monoclinic CaYScTiO₆ (space group #7), Sc-on-Y antisite (Sc_{Y}) / ML-HSE06 (remark: further charges may be stable) / transition level above valence band (+1/0) 0.7 eV
crystalline CdTi on amorphous HfSiO4 with 4.5 O/nm² between them / ML-r2SCAN (remark: a learned potential made the glass) / unrelaxed work of separation 2.1 J/m²